Estimates, from a fitted model

Each compound, then its ML-estimated formation energy [eV per atom]
K3Hg2 = -0.19
Nd2Ge2O7 = -2.90
yttrium(III) selenide (Y2Se3) = -2.14
calcium monochloride (CaCl) = -2.10
CsGaF4 = -3.07
Hg2FeI7 = -0.33
CoCl3 = -0.87
Ni4.85Se8.15 = -0.32